formula; symmetry; functional; predicted absorption onset relative to the band gap [eV]
C26H38Cl2N2O4Zr2; P-1; ML-r2SCAN+rVV10 shifted to the HSE06 gap; 0.047
C14H28N2O8; P-1; ML-r2SCAN shifted to the HSE06 gap; 0.076
Ag2CdO2Cl4; C2/m; ML-r2SCAN+rVV10 shifted to the HSE06 gap; 0.187
Rb5Na3Br8; R-3m; ML-r2SCAN+rVV10 shifted to the HSE06 gap; 0.024
K2TlMoF6; P2_1/c; ML-r2SCAN+U shifted to the HSE06 gap; 0.624
Cs2ZrW3O12; R-3m; ML-r2SCAN shifted to the HSE06 gap + SOC; 0.212
Cs3NbF8; P6_3mc; ML-r2SCAN shifted to the HSE06 gap; 0.346
TlCaIO6; P312; ML-r2SCAN shifted to the HSE06 gap; 0.623
TlCuMnSe2; I-4m2; ML-r2SCAN shifted to the HSE06 gap; 0.224
Hg2MgTe3; Cc; ML-r2SCAN+rVV10 shifted to the HSE06 gap; 0.059
C13H18S3; P2_1; ML-r2SCAN+rVV10 shifted to the HSE06 gap; 0.054
Hf3S2O4; Fm-3m; ML-r2SCAN shifted to the HSE06 gap; 0.620
InAlTeO6; P312; ML-r2SCAN shifted to the HSE06 gap + SOC; 0.271
CoAl3O6; Ia-3; ML-r2SCAN shifted to the HSE06 gap; 0.099
ordered Sr0.75Ca0.25PuO3; Pmmn; ML-r2SCAN shifted to the HSE06 gap; 0.158
USe2Cl2; C2/m; ML-r2SCAN+rVV10 shifted to the HSE06 gap; 0.086
HgMnF6; R-3; ML-r2SCAN+U shifted to the HSE06 gap; 0.244
RbOCl2; C2/m; ML-r2SCAN+rVV10 shifted to the HSE06 gap; 0.113
AcMn2SbO8; I-4; ML-r2SCAN+U shifted to the HSE06 gap; 0.087
C3H9AsN6O4; P-1; ML-r2SCAN+rVV10 shifted to the HSE06 gap; 0.116
CsKPbBr4; I4mm; ML-r2SCAN shifted to the HSE06 gap + SOC; 0.000
Ba6PtS5; C2/m; ML-r2SCAN+rVV10 shifted to the HSE06 gap; 0.032
Gd9SnBi5I12O16; Pca2_1; ML-r2SCAN+rVV10 shifted to the HSE06 gap; 0.341
Li3P11; R3; ML-r2SCAN+rVV10 shifted to the HSE06 gap; 0.287